Te-Se-Ge glass (38 at.% Se and 21 at.% Ge, balance Te) by ML-r2SCAN+rVV10 (remark: a learned potential made the glass) -> density 4.86 g/cm^3
amorphous Si49Al34B17 oxide by ML-r2SCAN+rVV10 (remark: a learned potential made the glass) -> density 2.34 g/cm^3
W-Zr-Si glass (11 at.% Zr and 10 at.% Si, balance W) by ML-r2SCAN (remark: a learned potential made the glass) -> density 15.67 g/cm^3
amorphous W57Nb18Si14Ta11 oxide by ML-r2SCAN+rVV10 (remark: a learned potential made the glass) -> density 4.86 g/cm^3
HfLuAlON glass (35.2 at.% Hf, 2.7 at.% Lu, 1.2 at.% Al, 30.5 at.% O and 30.5 at.% N) by ML-r2SCAN+rVV10 (remark: a learned potential made the glass) -> density 9.95 g/cm^3
Bi-Lu-O glass (cation ratio Bi:Lu = 51:49) by ML-r2SCAN+rVV10 (remark: a learned potential made the glass) -> density 8.81 g/cm^3
niobium titanium tantalum barium oxide glass (Nb0.54Ti0.32Ta0.09Ba0.05O2.265) by ML-r2SCAN+rVV10 (remark: a learned potential made the glass) -> density 4.66 g/cm^3
silicon tungsten zirconium oxide glass (Si0.53W0.32Zr0.15O2.32) by ML-r2SCAN+rVV10 (remark: a learned potential made the glass) -> density 3.83 g/cm^3
amorphous Ta69Ti22Y9 oxide by ML-r2SCAN+rVV10 (remark: a learned potential made the glass) -> density 6.82 g/cm^3
amorphous Ta58Al32Hf10 oxide by ML-r2SCAN+rVV10 (remark: a learned potential made the glass) -> density 6.76 g/cm^3
amorphous Na43Al36Y21 oxynitride with 23% N by ML-r2SCAN+rVV10 (remark: a learned potential made the glass) -> density 3.41 g/cm^3
silicon boron yttrium oxide glass (Si0.54B0.26Y0.2O1.77) by ML-r2SCAN+rVV10 (remark: a learned potential made the glass) -> density 2.85 g/cm^3
amorphous Hf38Si34Ge17Sr11 oxide by ML-r2SCAN+rVV10 (remark: a learned potential made the glass) -> density 5.40 g/cm^3
amorphous Sb32Ga29Se39 by ML-r2SCAN+rVV10 (remark: a learned potential made the glass) -> density 5.32 g/cm^3
amorphous Ag42S58 by ML-r2SCAN+rVV10 (remark: a learned potential made the glass) -> density 5.32 g/cm^3
amorphous Ti51Si8Te41 by ML-r2SCAN+rVV10 (remark: a learned potential made the glass) -> density 5.10 g/cm^3